| Crystal | Functional | Remark | E_form [eV atom⁻¹] |
|---|---|---|---|
| amorphous Si51Al37Y12 oxide | ML-DFT (r2SCAN) | a learned potential made the glass | -3.1 |
| melt-quenched amorphous Si8As36Te56 | ML-r2SCAN+D3 | a learned potential made the glass | 0.1 |
| melt-quenched amorphous Ge31Sb18S51 | ML-r2SCAN+D3 | a learned potential made the glass | -0.2 |
| amorphous As55Al45 oxide | ML-DFT (r2SCAN) | a learned potential made the glass | -2.4 |
| amorphous Ge77Al13Sr10 oxide | ML-DFT (r2SCAN) | a learned potential made the glass | -2.3 |
| melt-quenched amorphous Sb25Te29S46 | ML-r2SCAN+D3 | a learned potential made the glass | -0.1 |
| melt-quenched amorphous (SiO2)0.74(Al2O3)0.105(SrO)0.155 | ML-DFT (r2SCAN) | a learned potential made the glass | -3.0 |
| melt-quenched amorphous (SiO2)0.694(Y2O3)0.176(TiO2)0.129 | ML-DFT (r2SCAN) | a learned potential made the glass | -3.2 |
| melt-quenched amorphous Ti0.68Si0.22Ta0.1O1.648N0.268 | ML-DFT (r2SCAN) | a learned potential made the glass | -2.6 |
| melt-quenched amorphous (MgO)0.464(SiO2)0.345(Al2O3)0.143(Y2O3)0.048 | ML-DFT (r2SCAN) | a learned potential made the glass | -3.1 |
| amorphous Ga44Sr30Ti16La10 oxide | ML-DFT (r2SCAN) | a learned potential made the glass | -2.9 |
| amorphous As28Ga9Sb4Se59 | ML-r2SCAN+D3 | a learned potential made the glass | -0.2 |
| melt-quenched amorphous Si0.43Ta0.32Sc0.25O1.018N0.678 | ML-DFT (r2SCAN) | a learned potential made the glass | -2.3 |
| melt-quenched amorphous Ga0.91Sr0.09O1.287N0.112 | ML-DFT (r2SCAN) | a learned potential made the glass | -2.2 |
| melt-quenched amorphous (Al2O3)0.417(MgO)0.561(Ta2O5)0.022 | ML-DFT (r2SCAN) | a learned potential made the glass | -3.0 |
| melt-quenched amorphous (SiO2)0.571(La2O3)0.264(Al2O3)0.143(Ta2O5)0.021 | ML-DFT (r2SCAN) | a learned potential made the glass | -3.3 |
| melt-quenched amorphous Si0.44Ga0.43Y0.13O1.594N0.084 | ML-DFT (r2SCAN) | a learned potential made the glass | -2.7 |
| melt-quenched amorphous Ge26As35S39 | ML-r2SCAN+D3 | a learned potential made the glass | -0.1 |
| melt-quenched amorphous Si0.87Mg0.1Y0.03O0.962N0.615 | ML-DFT (r2SCAN) | a learned potential made the glass | -2.1 |
| melt-quenched amorphous (Al2O3)0.55(Sc2O3)0.45 | ML-DFT (r2SCAN) | a learned potential made the glass | -3.3 |
| amorphous As44Si19Se37 | ML-r2SCAN+D3 | a learned potential made the glass | -0.1 |
| melt-quenched amorphous Ge34Se23S43 | ML-r2SCAN+D3 | a learned potential made the glass | -0.2 |
| amorphous Si75Al25 oxynitride with 10% N | ML-DFT (r2SCAN) | a learned potential made the glass | -2.7 |
| amorphous As57Ge12Se31 | ML-r2SCAN+D3 | a learned potential made the glass | 0.0 |